A fitted model's guesses (not first-principles results):

Ca2Ge7S16 in P-4b2 by ML-r2SCAN => mn* parallel to the (001) plane 0.85 m₀
AuNiGaF6 in P-31c by ML-r2SCAN+U => mn* parallel to the (001) plane 0.51 m₀
SnCa3Se4 in #123 by ML-r2SCAN+rVV10 => mn* parallel to the (001) plane 0.101 m₀
NaKRb4Sb2 in #187 by ML-r2SCAN+rVV10 => mn* parallel to the (001) plane 0.176 m₀
V6BeCs4O18 in #161 by ML-r2SCAN => mn* parallel to the (001) plane 10.8 m₀
BaSeO3 in R3c by ML-r2SCAN => mn* parallel to the (001) plane 1.14 m₀
CuCoInBr4F2 in #115 by ML-r2SCAN+U => mn* parallel to the (001) plane 3.3 m₀
MnF3 in #136 by ML-r2SCAN+U => mn* parallel to the (001) plane 2.84 m₀
LiAl5Te8 in P-42m by ML-r2SCAN+rVV10 => mn* parallel to the (001) plane 0.43 m₀
RaSnAu2O6 in #148 by ML-r2SCAN => mn* parallel to the (001) plane 2.36 m₀
ZrK2Ge3O9 in #176 by ML-r2SCAN => mn* parallel to the (001) plane 0.53 m₀
n = 3 Ruddlesden-Popper Pb3Ba4O10 by ML-r2SCAN+U => mn* parallel to the (001) plane 0.240 m₀
Fe2NaKBr8 in #147 by ML-r2SCAN+U+rVV10 => mn* parallel to the (001) plane 23.9 m₀
B2AsSb in #122 by ML-r2SCAN => mn* parallel to the (001) plane 0.264 m₀
HfHg6O5 in #107 by ML-r2SCAN => mn* parallel to the (001) plane 0.42 m₀
Cs2SeBr4 in I4/mmm by ML-r2SCAN+rVV10 => mn* parallel to the (001) plane 0.48 m₀
Cs5LaMgPtBr12 in I4/mmm by ML-r2SCAN+rVV10 => mn* parallel to the (001) plane 1.86 m₀
Bi2AuK2Cs2 in #166 by ML-r2SCAN+rVV10 => mn* parallel to the (001) plane 0.265 m₀
TiY3Cs3S8 in #166 by ML-r2SCAN => mn* parallel to the (001) plane 0.99 m₀
CeNa9Te6 in #87 by ML-r2SCAN+rVV10 => mn* parallel to the (001) plane 20.4 m₀
Bi2PdRuZr2 in #122 by ML-r2SCAN => mn* parallel to the (001) plane 0.75 m₀
MgPb4F10 in #166 by ML-r2SCAN => mn* parallel to the (001) plane 0.86 m₀
CoCu9F20 in R-3m by ML-r2SCAN+U => mn* parallel to the (001) plane 6.7 m₀
In2RbCs2F9 in #164 by ML-r2SCAN+rVV10 => mn* parallel to the (001) plane 0.55 m₀